Machine-learning estimates, not calculations

According to ML-estimated r2SCAN+rVV10, Ba₃SnO (100) on top of Ir (100) has an interface separation energy of 3 J m⁻².
At the ML-estimated r2SCAN+rVV10 level, TaB₂ (101̄1) on top of TaNi₂ (110) shows an interface separation energy of 4.4 J m⁻².
According to ML-estimated r2SCAN+rVV10, Pt₂Ge (101̄0) on top of Hf₅Te₄ (100) has an interface separation energy of 2.1 J m⁻².
At the ML-estimated r2SCAN+rVV10 level, SrN₂O₆ (111) on top of ZnO (0001)A shows an interface separation energy of 1 J m⁻².
At the ML-estimated r2SCAN+rVV10 level, Ti₂Se (010) on top of TmMg (110) shows an interface separation energy of 2.5 J m⁻².
According to ML-estimated r2SCAN+rVV10, TbMg (100) on top of Rh₂O₃ (100) (remark: this method failed a lab check: work of separation) has an interface separation energy of 5.2 J m⁻².
According to ML-estimated r2SCAN+rVV10, orthorhombic CaSnO₃ (001) on top of ThO₂ (110) has an interface separation energy of 1.5 J m⁻².
At the ML-estimated r2SCAN+rVV10 level, Al(111) on Pd-ended PdCoO2(0001) (delafossite structure) (remark: this method has passed no lab check, and failed one on pairs that react) shows a work of interfacial separation per unit area of 5.3 J m⁻².
According to ML-estimated r2SCAN+rVV10, Gd₂BiO₂ (103) on top of TiSb₂ (101) has an interface separation energy of 1.3 J m⁻².
At the ML-estimated r2SCAN+rVV10 level, Fm-3m ThSe(100) on Pnma SrHfO3(101) (remark: this method failed a lab check: work of separation) shows an interface separation energy of 1.5 J m⁻².
According to ML-estimated r2SCAN+rVV10, ZrC (100) on top of NaI (100) (remark: this method failed a lab check: work of separation) has an interface separation energy of 0.4 J m⁻².
At the ML-estimated r2SCAN+rVV10 level, P42/mnm RuO2(100) on P63mc BeO(11-20) (remark: this method failed a lab check: work of separation) shows an interface separation energy of 0.4 J m⁻².